# Learned estimates of DFT results for real and hypothetical materials (not calculations)

At the ML model of the study of a defect (r2SCAN, against HSE06's band edges) level, O vacancy in Ti2ZrO6 in P21/c (remark: further charges may be stable) shows a ΔEf of the defect at midgap under optimal growth conditions for its formation of -1.62 eV. At the ML-r2SCAN+rVV10 level, an orthorhombic Sr2Ta2O7(010)/hexagonal CdS(10-10) stack (remark: this method failed a lab check) shows a work of separation (WoS) of 0.58 J/m². According to ML-r2SCAN, a-Zr-Sc-Si-O (cation ratio Zr:Sc:Si = 47:34:19) (remark: a learned potential made the glass) has a static relative permittivity εr of 17.8. At the ML-r2SCAN level, the C–P antisite pair in C2H11N2O4P in P2_1/c, #14 (charge: 0) shows a formation energy of a close antisite pair of 4.77 eV. At the ML-r2SCAN level, a-Ga-Mg-O (cation ratio Ga:Mg = 62:38) (remark: a learned potential made the glass) shows a formation energy per atom of -2.42 eV/atom. At the ML-r2SCAN+rVV10 level, KTaOI4 in C2, #5 shows an average electron effective mass of 1.21 mₑ. At the ML-r2SCAN level, the (110) surface of Sc6Sn2N in Fm-3m shows a surface formation energy of 1.31 J/m². According to ML-r2SCAN+rVV10, a-Hf-La-Sr-O (cation ratio Hf:La:Sr = 74:16:10) (remark: a learned potential made the glass) has a Young's modulus of elasticity of 119 GPa.